Surrogate-model predictions

With surrogate r2SCAN+rVV10, we obtain for P63/mmc LiNbO2(0001) on Pbcn CaNb2O6(100) a separation work of 2.31 J m⁻².

Calculations on Fm-3m ScSb(100) on P6/mmm HfB2(0001) with surrogate r2SCAN+rVV10 yield a separation work of 2.93 J m⁻².

With surrogate r2SCAN+rVV10, we obtain for Fm-3m Ir(100) on Pnma NaMgF3(101) (remark: this method failed a lab check: work of separation) a separation work of 0.72 J m⁻².

With surrogate r2SCAN+rVV10, we obtain for P63/mcm Zr5Si3(10-10) on P4/nmm LaOF(100) (remark: this method failed a lab check: work of separation) a separation work of 1.69 J m⁻².